Surrogate-model predictions

* 4H-SiC (space group P6<sub>3</sub>mc), (C<sub>i</sub>–Ti<sub>Si</sub>) defect complex: surrogate HSE06 (remark: shallow levels aren't counted) charge-state transition level (0/-) referenced to the VBM 2.22 eV
* alpha-Al2O3 (space group R-3c), Ta on Al's site next to Zr on Al's site: ML-HSE06 association energy (neutral defects, energy released on pairing) 1.52 eV
* HfO2 (space group Pca21), Te on O's site next to interstitial O: ML-HSE06 (remark: shallow levels aren't counted) charge-state transition level (2+/0) referenced to the VBM 2.21 eV